{"formula": "orthorhombic Ba3Zn2In3", "sg": "#63", "xc": "ML-r²SCAN", "DOS(E_F) [per eV per atom]": 0.675}